Task: estimate the ML-r2SCAN result for amorphous Al17.8P15.8O66.3 (remark: a learned potential made the glass).
Answer: static relative permittivity εr 5.20

Q: What does ML-r²SCAN+rVV10 give for amorphous Hf16.5La14.4Ta4.2O65 (remark: a learned potential made the glass)?
A: The formation energy relative to the pure elements is -3.69 eV atom⁻¹.

Task: estimate the ML-r2SCAN result for La4Zn2In5Ag2Au in P2/m.
Answer: plasma frequency ωp 3.03 eV

Task: estimate the ML-r2SCAN result for Ir3W on top of amorphous ZrO2, interfacial oxygen 4.5 nm⁻² (remark: a learned potential made the glass).
Answer: ideal work of separation with unrelaxed surfaces 2.84 J m⁻²

Task: estimate the ML-RPBE result for iridium monosulfide(0001) surface in R-3m.
Answer: H adsorption energy (RPBE) 0.20 eV

Q: What does ML-r2SCAN give for Sc5ZrN4(010) surface in Cm?
A: The E_vac − EF is 2.75 eV.

Task: estimate the ML-r²SCAN+rVV10 result for Fm-3m CaSe(100) on R-3m Sr3V2O8(0001), fit 2 (remark: this method failed a lab check).
Answer: work of separation W_sep 0.56 J m⁻²

Task: estimate the ML-r²SCAN+U result for Ba14Sr2LaY7Co8O40 in P31c.
Answer: electron effective mass m* 23.5 m_e

Q: What does an ML model of a learned potential give for amorphous gallium-iridium-selenium-sulfur (36 at.% Ga, 7 at.% Ir, 52 at.% Se and 5 at.% S)?
A: The density ρ is 4.60 g/cm3.

Task: estimate the ML-HSE06 + SOC result for the In0.375Al0.625As0.1875Sb0.8125–InGaSb (In content 68.75%) heterointerface on In0.25Al0.75Sb(001) (remark: this method failed a lab check).
Answer: Ec(In0.6875Ga0.3125Sb) - Ec(In0.375Al0.625As0.1875Sb0.8125) -0.54 eV

Task: estimate the ML-r2SCAN result for Nd2TiGa6Mo in Pm-3m.
Answer: plasma frequency ωp 3.04 eV

Task: estimate the ML-r²SCAN+rVV10 with HSE06 band edges result for an O-for-Sb substitution in YSbSe3 in P21/m (in the growth regime where the defect forms most readily) (remark: further charges may be stable).
Answer: formation energy with the Fermi level at midgap 1.55 eV

Q: What does ML-r²SCAN+rVV10 with HSE06 band edges give for Fd-3m HfW2(110) on P42/mnm ZrO2(110) (remark: this method failed a lab check)?
A: The electron Schottky barrier is 0.96 eV.

Q: What does ML-r²SCAN+rVV10 with HSE06 band edges give for monolayer InSe/VSe2 (remark: this method failed a lab check)?
A: The electron Schottky barrier is 1.05 eV.

Q: What does ML-r2SCAN give for YZr2O5(112) surface in C2/c?
A: The E_vac − EF is 3.03 eV.

Task: estimate the ML-DD-RSH-CAM result for a W-for-Nb substitution in t-lanthanum niobate (remark: further charges may be stable).
Answer: (+1/0) charge transition level above the VBM 5.12 eV

Task: estimate the ML-r²SCAN with HSE06 band edges result for an Au5Sn contact to β-Ga2O3(010) (remark: this method failed a lab check).
Answer: electron Schottky barrier 0.95 eV

Task: estimate the ML model of a dielectric-dependent hybrid + SOC result for the YGaO3–AgSbO3 heterointerface on KTa0.75Sb0.25O3(001) (remark: this method failed a lab check).
Answer: Ev(YGaO3) - Ev(AgSbO3) -0.81 eV

Task: estimate the ML-r2SCAN result for TiNiAl2 in P4/mmm.
Answer: estimated band gap 0.00 eV

Q: What does an ML model of a learned potential give for amorphous S66Sr34 oxide?
A: The density ρ is 3.47 g/cm3.

Q: What does ML-r2SCAN give for crystalline TcMo on top of amorphous HfO2, interfacial oxygen 4.5 nm⁻² (remark: a learned potential made the glass; this method failed a lab check)?
A: The metal gate effective work function is 4.52 eV.

Q: What does an ML model of a learned potential give for amorphous Se91Sr9 oxynitride with 28% N?
A: The density ρ is 3.86 g/cm3.

Task: estimate the ML-r²SCAN and r²SCAN+rVV10 result for Co3Sn3GeSO9 in Pmc21.
Answer: ε_inf 5.05

Q: What does ML-r²SCAN+rVV10 give for R-3m Bi3Se4(0001)/F-43m AlP(100) (remark: this method failed a lab check)?
A: The work of separation W_sep is 0.81 J m⁻².